crystal  method  remark  result
In0.25Al0.4375Ga0.3125N/AlGaN (Al fraction 0.1875) heterostructure grown on ZnO(0001)  ML-HSE06 with spin–orbit coupling  this method failed a lab check  conduction-band edge of Al0.1875Ga0.8125N above that of In0.25Al0.4375Ga0.3125N 0.34 eV
SiGe (Ge fraction 0.53125)/InP heterostructure grown on Si(001)  ML-HSE06 with spin–orbit coupling  this method failed a lab check  conduction-band edge of InP above that of Si0.46875Ge0.53125 -0.04 eV
Hg0.25Cd0.75S0.125Se0.875/HgCdS (Hg fraction 0.6875) heterostructure grown on InAs(001)  ML-HSE06 with spin–orbit coupling  this method failed a lab check  conduction-band edge of Hg0.6875Cd0.3125S above that of Hg0.25Cd0.75S0.125Se0.875 -0.35 eV
InGaAs (In fraction 0.5)/In0.1875Al0.8125As0.75Sb0.25 heterostructure grown on GaAs(110)  ML-HSE06 with spin–orbit coupling  this method failed a lab check  conduction-band edge of In0.1875Al0.8125As0.75Sb0.25 above that of In0.5Ga0.5As 0.27 eV
Hg0.375Cd0.625Se0.75Te0.25/In0.3125Ga0.6875As0.1875Sb0.8125 heterostructure grown on Zn0.5Mg0.5Te(110)  ML-HSE06 with spin–orbit coupling  this method failed a lab check  conduction-band edge of In0.3125Ga0.6875As0.1875Sb0.8125 above that of Hg0.375Cd0.625Se0.75Te0.25 0.38 eV
AlGaAs (Al fraction 0.6875)/AlAsSb (Sb fraction 0.6875) heterostructure grown on InP(001)  ML-HSE06 with spin–orbit coupling  this method failed a lab check  conduction-band edge of AlAs0.3125Sb0.6875 above that of Al0.6875Ga0.3125As 0.19 eV
InAlSb (In fraction 0.1875)/In0.25Al0.75As0.75Sb0.25 heterostructure grown on InAs(001)  ML-HSE06 with spin–orbit coupling  this method failed a lab check  conduction-band edge of In0.25Al0.75As0.75Sb0.25 above that of In0.1875Al0.8125Sb -0.37 eV
CdSTe (Te fraction 0.0625)/In0.25Ga0.75As0.6875Sb0.3125 heterostructure grown on InP(001)  ML-HSE06 with spin–orbit coupling  this method failed a lab check  conduction-band edge of In0.25Ga0.75As0.6875Sb0.3125 above that of CdS0.9375Te0.0625 0.15 eV